Estimated by a model fitted to DFT

ML-r2SCAN gives As interstitial with charge +3 in Si (Fd-3m) (diamond-cubic) an activation energy for migration of 1.18 eV.

ML-predicted r2SCAN gives the interstitial As atom in charge state 0 in BeO (wurtzite) a diffusion barrier of 1.17 eV.

ML-HSE06 predicts that a nearest-neighbor pair of Ta on the W site and substitutional Sn on the W sublattice in 2H-WSe2 (P63/mmc) has an association energy for Sn_W(0) + Ta_W(-1) → Sn_W–Ta_W(-1) of -0.09 eV.

surrogate HSE06 gives a nearest-neighbor pair of C replacing a N atom and a Ba_Al substitution in wurtzite AlN (P63mc) a complex binding energy, Ba_Al(-1) + C_N(0) → Ba_Al–C_N(-1) of 1.02 eV.

surrogate HSE06 gives a Nb atom occupying a Hf site next to Ti substituting for Hf in monoclinic HfO2 an energy gain upon Nb_Hf(+1) + Ti_Hf(0) → Nb_Hf–Ti_Hf(+1) of 0.08 eV.

ML-predicted r2SCAN gives Cu_In with a neighbouring V_In carrying total charge -5 in In2O3 (Ia-3) (bixbyite) a long-range migration barrier of 1.88 eV.

ML-predicted HSE06 predicts that a single F interstitial paired with a single O vacancy at nearest-neighbour distance in cuprite (Cu2O) has a binding energy evaluated at mid-gap of 0.61 eV.

surrogate r2SCAN predicts that C-site Fe with an adjacent C vacancy carrying total charge 0 in C (Fd-3m) (diamond-cubic) has a migration barrier of 8.1 eV.

ML-estimated HSE06 predicts that the Zr vacancy paired with a Ni_i interstitial in monoclinic ZrO2 (remark: shallow levels aren't counted) has a transition level above valence band (0/-1) of 1.72 eV.

ML-estimated HSE06 gives C on Si's site next to interstitial Li in α-quartz SiO2 (remark: shallow levels aren't counted) a +2/+1 level, VBM-referenced of 0.06 eV.

ML-estimated HSE06 predicts that the 1NN complex of substitutional Cu on the Sn site with Ga occupying one Sn site in rutile SnO2 has an energy released by the reaction Cu_Sn(0) + Ga_Sn(0) → Cu_Sn–Ga_Sn(0) of 0.99 eV.

estimated HSE06 predicts that the Se_O substitutional defect in the first coordination shell of the Si_La substitutional defect in hexagonal La2O3 (P-3m1) has a pair binding energy (Se_O(0) + Si_La(+1) → Se_O–Si_La(+1)) of 1.14 eV.